| Formula | Method | Remark | Result |
|---|---|---|---|
| AlSb (110)/Bi$_{2}$O$_{2}$Se (112) junction | ML-r²SCAN+rVV10 with HSE06 band edges | - | band offset VBM(AlSb) − VBM(Bi$_{2}$O$_{2}$Se) 1.27 eV |
| monoclinic HfZrO$_{4}$ (001) [ferroelectric hafnia (100)]/cubic GeTe (100) junction | ML-r²SCAN+rVV10 with HSE06 band edges | - | band offset VBM(HfZrO$_{4}$) − VBM(GeTe) -4.40 eV |
| Fd-3m ZnAl2S4(110) on P4/nmm BaHI(001) | ML-r²SCAN+rVV10 with HSE06 band edges | - | band offset VBM(ZnAl$_{2}$S$_{4}$) − VBM(BaHI) -1.08 eV |
| P-3m1 CaZn2P2(0001) on P63mc CdS(11-20) | ML-r²SCAN+rVV10 with HSE06 band edges | - | band offset VBM(CaZn$_{2}$P$_{2}$) − VBM(CdS) 1.22 eV |
| CaTe (100)/Ba$_{2}$PdF$_{6}$ (100) junction | ML-r²SCAN+rVV10 with HSE06 band edges | - | band offset VBM(CaTe) − VBM(Ba$_{2}$PdF$_{6}$) 3.01 eV |
| SrF$_{2}$ (110)/MgO$_{2}$H$_{2}$ (0001) junction | ML-r²SCAN+rVV10 with HSE06 band edges | - | band offset VBM(SrF$_{2}$) − VBM(MgO$_{2}$H$_{2}$) -2.00 eV |
| P4/nmm LaOF(100) on P42/nmc ZrO2(001) | ML-r²SCAN+rVV10 with HSE06 band edges | - | band offset VBM(LaOF) − VBM(ZrO$_{2}$) 1.13 eV |
| AgCuS (010)/CdCN$_{2}$ (11$\bar{2}$0) junction, coincidence cell 3 | ML-r²SCAN+rVV10 with HSE06 band edges | - | band offset VBM(AgCuS) − VBM(CdCN$_{2}$) 0.50 eV |
| Fd-3m Si(100) on Pa-3 MgTe2(100) | ML-r²SCAN+rVV10 with HSE06 band edges | - | band offset VBM(Si) − VBM(MgTe$_{2}$) 0.25 eV |
| FeP$_{2}$ (010)/SrTe (100) junction | ML-r²SCAN+rVV10 with HSE06 band edges | - | band offset VBM(FeP$_{2}$) − VBM(SrTe) -0.30 eV |
| NaH (100)/SrMg$_{2}$Sb$_{2}$ (0001) junction | ML-r²SCAN+rVV10 with HSE06 band edges | - | band offset VBM(NaH) − VBM(SrMg$_{2}$Sb$_{2}$) -2.59 eV |
| tetragonal HfO$_{2}$ (100)/RbH (100) junction | ML-r²SCAN+rVV10 with HSE06 band edges | - | band offset VBM(HfO$_{2}$) − VBM(RbH) -0.97 eV |
| Y$_{2}$Ge$_{2}$O$_{7}$ (001)/InP (100) junction | ML-r²SCAN+rVV10 with HSE06 band edges | - | band offset VBM(Y$_{2}$Ge$_{2}$O$_{7}$) − VBM(InP) -3.42 eV |
| Sr$_{2}$Nb$_{2}$O$_{7}$ (010)/PdS (101) junction | ML-r²SCAN+rVV10 with HSE06 band edges | - | band offset VBM(Sr$_{2}$Nb$_{2}$O$_{7}$) − VBM(PdS) -2.07 eV |
| CaSO$_{4}$ (100)/LaGaO$_{3}$ (001) junction | ML-r²SCAN+rVV10 with HSE06 band edges | - | band offset VBM(CaSO$_{4}$) − VBM(LaGaO$_{3}$) -1.05 eV |
| trigonal Pr$_{2}$O$_{3}$ (0001)/BaMg$_{2}$As$_{2}$ (0001) junction | ML-r²SCAN+rVV10 with HSE06 band edges | 4f levels left out | band offset VBM(Pr$_{2}$O$_{3}$) − VBM(BaMg$_{2}$As$_{2}$) -2.66 eV |
| R-3m CaGa2As2(20-25) on Pnma LaLuO3(001) | ML-r²SCAN+rVV10 with HSE06 band edges | - | band offset VBM(CaGa$_{2}$As$_{2}$) − VBM(LaLuO$_{3}$) 4.07 eV |
| SrO (100)/GeS (001) junction | ML-r²SCAN+rVV10 with HSE06 band edges | - | band offset VBM(SrO) − VBM(GeS) -1.69 eV |
| LaScO$_{3}$ (100)/CsS (011) junction | ML-r²SCAN+rVV10 with HSE06 band edges | - | band offset VBM(LaScO$_{3}$) − VBM(CsS) -1.49 eV |
| Au$_{2}$O$_{3}$ (110)/Ga$_{2}$AsP (100) [zincblende (110)] junction, coincidence cell 3 | ML-r²SCAN+rVV10 with HSE06 band edges | - | band offset VBM(Au$_{2}$O$_{3}$) − VBM(Ga$_{2}$AsP) -0.94 eV |
| Li$_{2}$CeP$_{2}$ (0001)/Ba$_{3}$As$_{2}$O$_{8}$ (0001) junction | ML-r²SCAN+rVV10 with HSE06 band edges | - | band offset VBM(Li$_{2}$CeP$_{2}$) − VBM(Ba$_{3}$As$_{2}$O$_{8}$) 3.46 eV |
| SrS (100)/Sr$_{3}$Al$_{2}$O$_{6}$ (001) [I4/mmm] junction | ML-r²SCAN+rVV10 with HSE06 band edges | - | band offset VBM(SrS) − VBM(Sr$_{3}$Al$_{2}$O$_{6}$) 0.52 eV |
| Pnma SrZrO3(010) on Fm-3m KBr(100), fit 2 | ML-r²SCAN+rVV10 with HSE06 band edges | - | band offset VBM(SrZrO$_{3}$) − VBM(KBr) -0.25 eV |
| CrSBr (001)/Ge (111) junction | ML-r²SCAN+rVV10 with HSE06 band edges | - | band offset VBM(CrSBr) − VBM(Ge) -1.48 eV |
| Se (10$\bar{1}$0)/YCuS$_{2}$ (101) junction | ML-r²SCAN+rVV10 with HSE06 band edges | - | band offset VBM(Se) − VBM(YCuS$_{2}$) 0.24 eV |
| CaPdF$_{6}$ (01$\bar{1}$2)/MgTe (10$\bar{1}$0) junction | ML-r²SCAN+rVV10 with HSE06 band edges | - | band offset VBM(CaPdF$_{6}$) − VBM(MgTe) -3.10 eV |
| LuTaO$_{4}$ (11$\bar{1}$)/Si (110) junction, coincidence cell 2 | ML-r²SCAN+rVV10 with HSE06 band edges | - | band offset VBM(LuTaO$_{4}$) − VBM(Si) -4.10 eV |
| cubic HfO$_{2}$ (110)/CaMg$_{2}$N$_{2}$ (0001) junction | ML-r²SCAN+rVV10 with HSE06 band edges | - | band offset VBM(HfO$_{2}$) − VBM(CaMg$_{2}$N$_{2}$) -2.22 eV |
| F-43m LiAlSi(110) on F-43m CuI(100) | ML-r²SCAN+rVV10 with HSE06 band edges | - | band offset VBM(LiAlSi) − VBM(CuI) 0.90 eV |
| Pm-3m BaZrO3(100) on I4/mmm Ba2ZnN2(110), fit 3 | ML-r²SCAN+rVV10 with HSE06 band edges | - | band offset VBM(BaZrO$_{3}$) − VBM(Ba$_{2}$ZnN$_{2}$) -1.86 eV |
| SrAgP (10$\bar{1}$0)/AlF$_{3}$ (0001) junction | ML-r²SCAN+rVV10 with HSE06 band edges | - | band offset VBM(SrAgP) − VBM(AlF$_{3}$) 7.04 eV |
| PbZrO$_{3}$ (100)/hexagonal BN (0001) junction | ML-r²SCAN+rVV10 with HSE06 band edges | - | band offset VBM(PbZrO$_{3}$) − VBM(BN) 1.16 eV |